Within ML-PBEsol + spin-orbit coupling, FeIr2 (space group No. 191) is found to have a ρ(300 K) of 27.3 μΩ cm. Within an ML model of a dielectric-dependent hybrid + spin-orbit coupling, PbTiO3/KNbO3 on BaHf0.75Sn0.25O3(001) (remark: this method failed a lab check) is found to have a conduction band offset Ec(KNbO3) − Ec(PbTiO3) of -0.33 eV.